These calculated values have been blurred a little, so none is exact

ZB indium phosphide, defect pair of Cd on the In site and a vacancy on the P sublattice
functional: approximate HSE06
binding energy (positive if they attract) (between neutral defects): 2.13 eV

beta-gallium oxide (C2/m, No. 12), defect pair of Si on the Ga site and Zr on the Ga site
functional: approximate HSE06
binding energy (positive if they attract) (Fermi level at mid-gap): -0.25 eV

monoclinic HfO2 (P21/c), C on O's site next to Zr on Hf's site
functional: approximate HSE06
binding energy (positive if they attract) (C_O(-2) + Zr_Hf(0) → C_O–Zr_Hf(-2)): -0.04 eV

carbon (Fd$\bar{3}$m, No. 227), defect pair of As on a lattice site and the vacancy
functional: approximate HSE06
binding energy (positive if they attract) (between neutral defects): 9.92 eV

IGZO (P2/m, No. 10), defect pair of Al on the Zn site and Li on the Zn site, chemically ordered alloy
functional: approximate HSE06
binding energy (positive if they attract) (Fermi level at the valence band's top): -0.07 eV

zinc-blende gallium arsenide, defect pair of Cu on the Ga site and Sn on the Ga site
functional: approximate HSE06
binding energy (positive if they attract) (Fermi level at mid-gap): 0.91 eV

bixbyite In2O3 (Ia-3), F on O's site next to a vacancy of In
functional: approximate HSE06
binding energy (positive if they attract) (F_O(+1) + v_In(-3) → F_O–v_In(-2)): 1.28 eV

HZO (Pc, No. 7), defect pair of C on the O site and C on the O site, chemically ordered alloy
functional: approximate HSE06
remark: a level of C_O–C_O may be missing
binding energy (positive if they attract) (C_O(-2) + C_O(-2) → C_O–C_O(-4)): -0.62 eV

2H-aluminum nitride, defect pair of Si on the Al site and a N interstitial
functional: approximate HSE06
binding energy (positive if they attract) (between neutral defects): 4.2 eV

3C-silicon carbide, defect pair of B on the Si site and a vacancy on the C sublattice
functional: approximate HSE06
binding energy (positive if they attract) (B_Si(-1) + v_C(+2) → B_Si–v_C(+1)): 2.44 eV

cubic Y2O3 (Ia-3), Si on Y's site next to a vacancy of O
functional: approximate HSE06
binding energy (positive if they attract) (Si_Y(+1) + v_O(+2) → Si_Y–v_O(+3)): 1.14 eV

alpha-quartz silica, defect pair of P on the Si site and an O interstitial
functional: approximate HSE06
binding energy (positive if they attract) (P_Si(+1) + O_i(0) → P_Si–O_i(+1)): -0.01 eV

beta-silicon nitride (P6$_{3}$/m, No. 176), defect pair of a Si-on-N antisite and Ti on the Si site
functional: approximate HSE06
binding energy (positive if they attract) (Fermi level at the valence band's top): 3.27 eV

wurtzite zinc oxide (P6$_{3}$mc, No. 186), defect pair of F on the O site and H in an interstitial position
functional: approximate HSE06
remark: F_O–H_i(+2) is lower with its parts further apart
binding energy (positive if they attract) (F_O(+1) + H_i(+1) → F_O–H_i(+2)): -0.82 eV

monoclinic zirconia (P2$_{1}$/c, No. 14), defect pair of Ca on the Zr site and La on the Zr site
functional: approximate HSE06
remark: the host may rearrange around Ca_Zr–La_Zr(0); the host may rearrange around Ca_Zr(0)
binding energy (positive if they attract) (between neutral defects): 0.56 eV

romarchite (tin monoxide), defect pair of Ga on the Sn site and N on the O site
functional: approximate HSE06
binding energy (positive if they attract) (Ga_Sn(+1) + N_O(-1) → Ga_Sn–N_O(0)): 0.65 eV